We used a machine-learned model to estimate what the named method would give for every value below; these are not calculations or measurements. Some random noise has been added.

For the trapping energy (energy released when the neutral cluster binds one more neutral interstitial) of Hf at an interstitial site added to a vacant site bordered by three C in substitutional positions in silicon, ML-estimated DFT-HSE06 yields 5.9 eV.
Checked the ML-estimated DFT-r2SCAN relaxed work of adhesion for an interface holding 1.3e15 B atoms per square centimetre between RuAl(110) and NiGe(011) (remark: not checked against measurements) and got 2.3 J/m2.
ML-estimated DFT-HSE06 | Nb on Zn's site next to Nb on Zn's site in wurtzite ZnO (P63mc) | binding energy (positive if they attract) (between neutral defects) | about 0.1 eV
We report the ML-estimated DFT-HSE06 binding energy (positive if they attract) (between neutral defects) for a nearest-neighbor Hf_i–Va_O pair in rhombohedral lanthanum aluminum oxide as about 2.0 eV.
For a system consisting of Se on O's site next to interstitial Sc in Si2N2O (Cmc21), the ML-estimated DFT-HSE06 complex binding energy (neutral defects, positive = bound) is about 0.54 eV.
